ML-r²SCAN predicts that the orthorhombic KSi3As3(010) surface (space group No. 31) has an IP of 2.94 eV.
ML-HSE06+SOC predicts that Hg0.25Zn0.75S/MgS on ZnTe(001) (remark: this method failed a lab check) has a barrier height for electrons going from Hg0.25Zn0.75S to MgS of 1.31 eV.
ML-r²SCAN gives the cubic Co6Zn2CN(221) surface (space group No. 221) an E_vac − EF of 4.67 eV.
ML-r2SCAN+rVV10 with HSE06 band edges predicts that cubic ScAl3(111) deposited on rhombohedral Al6Ge5(10-11) (remark: this method failed a lab check) has an n-type Schottky barrier of 0.48 eV.
ML-PBEsol gives rhombohedral VTa2Te2S4 (space group No. 160) an electron-phonon resistivity at 300 K of 153 uOhm cm.
ML-r²SCAN predicts that tetragonal TlMgCa2 (space group No. 123) has a predicted bandgap of 0.00 eV.
ML-HSE06 gives a Li_{Be} center in tetragonal Be2SrN2 (space group No. 140) (remark: further charges may be stable) an acceptor level (0/−1) above Ev of 0.78 eV.
ML-r2SCAN+rVV10 with HSE06 band edges predicts that a zircon-type HfSiO4(100)/orthorhombic BaZnF4(010) junction has a barrier height for holes going from HfSiO4 to BaZnF4 of 1.28 eV.
ML-r2SCAN+U+rVV10 predicts that TiCF7 (space group P4/m) has a compression modulus of 20.5 GPa.
ML-RPBE predicts that the monoclinic Ag3SrSb2(001) surface (space group No. 12) has a RPBE-calculated hydrogen adsorption energy ΔE_H* of 0.30 eV.
ML-r2SCAN+rVV10 predicts that the trigonal YAc2O3(10-11) surface (space group No. 164) has a specific surface energy of 1.03 J m⁻².
ML-r²SCAN gives monoclinic TaPdAlO6 (space group No. 14) a total (electronic + ionic) dielectric constant of 21.0.
an ML model of a learned potential predicts that amorphous Al59Si41 oxynitride with 32% N has a density of 2.83 g/cm³.
an ML model of a dielectric-dependent hybrid+SOC gives the interface of β-Al1.25In0.25Ga0.5O3 with β-Al0.5Ga1.5O3, strained to β-Al0.25Ga1.75O3 (010) (remark: this method failed a lab check) a barrier height for holes going from β-Al1.25In0.25Ga0.5O3 to β-Al0.5Ga1.5O3 of -0.21 eV.
ML-r²SCAN gives monoclinic Hf3La2N6 (space group No. 12) an elastic shear modulus of 93 GPa.
ML-r²SCAN predicts that tetragonal InZn2Au5Ca2 (space group No. 127) has a formation energy per atom of -0.54 eV atom⁻¹.
ML-r²SCAN gives a V_{O}⁰ center in monoclinic Sb2O5 (space group No. 15) (O-rich) a formation energy of 2.68 eV.
ML-r²SCAN gives La3RuGa (space group Pnma) a plasma frequency of 1.83 eV.
ML-HSE06 predicts that tetragonal Ga8BeMg3Te16 (space group No. 81) has a predicted bandgap of 1.97 eV.
ML-r²SCAN predicts that the trigonal NbLi3S4(10-10) surface (space group No. 165) (from the bulk band edges) has an IP of 5.69 eV.
ML-r2SCAN+U on a learned potential's paths gives O vacancy (V_{O}) diffusion in columbite-type Ta2FeO6 (ion charge: -2, path: the easiest) an Em of 1.21 eV.
ML-r²SCAN predicts that the tetragonal Ni3Mn5(102) surface (space group No. 123) has a specific surface energy of 1.99 J m⁻².
ML-r²SCAN gives cubic CdBa3O4 (space group No. 221) (remark: without LO-TO splitting) a highest phonon wavenumber at q = 0 (without LO–TO splitting) of 302 cm^-1.
ML-r2SCAN on a learned potential's paths predicts that Al migration by the interstitial mechanism in Y5Al3C4 (space group P4/mbm) (path: the easiest) has an Em of 0.80 eV.
ML-r²SCAN predicts that Ca3Cu2S6 (space group I4/mmm) has a formation energy per atom of -1.29 eV atom⁻¹.
ML-r²SCAN predicts that the rhombohedral HgCaNa2F6(4-3-11) surface (space group No. 146) has an IP of 7.00 eV.
ML-HSE06 gives a N_{i} center in tetragonal PtNb3Sr17N17 (space group No. 82) (remark: further charges may be stable) a donor level (+1/0) above Ev of 0.68 eV.
ML-r2SCAN with HSE06 band edges predicts that a Ge_{P} center in triclinic MnP4 (space group No. 2) (remark: further charges may be stable) has an acceptor level (0/−1) above Ev of 0.17 eV.
ML-r²SCAN predicts that orthorhombic Al9Ni3Y2 (space group No. 63) has a plasma frequency of 2.91 eV.
ML-HSE06, on the structure from r2SCAN gives orthorhombic Nb2AlGdO6 (space group No. 46) an ion-clamped dielectric constant from the HSE06 hybrid functional of 6.24.
ML-r²SCAN gives tetragonal TcRuTi (space group No. 115) a predicted bandgap of 0.00 eV.
ML-r²SCAN predicts that LaMoO4Cl (space group Pnma) (remark: without LO-TO splitting) has a highest phonon wavenumber at q = 0 (without LO–TO splitting) of 981 cm^-1.